Estimated by a model fitted to DFT

According to estimated r2SCAN+rVV10, hexagonal PrBr₃(11-20) covered by hexagonal SrPd₅(0001) (remark: this method failed a lab check: work of separation) has a work of separation of 0.67 J/m².
At the estimated r2SCAN+rVV10 level, cubic FeRh(100) covered by cubic HfN(100) shows a work of separation of 3.01 J/m².
According to estimated r2SCAN+rVV10, cubic TbHg(111) covered by orthorhombic Ag₃Sn(100) has a work of separation of 1.93 J/m².
At the estimated r2SCAN+rVV10 level, rhombohedral RbSmSe₂(0001) covered by rhombohedral MoS₂(0001) shows a work of separation of 0.3 J/m².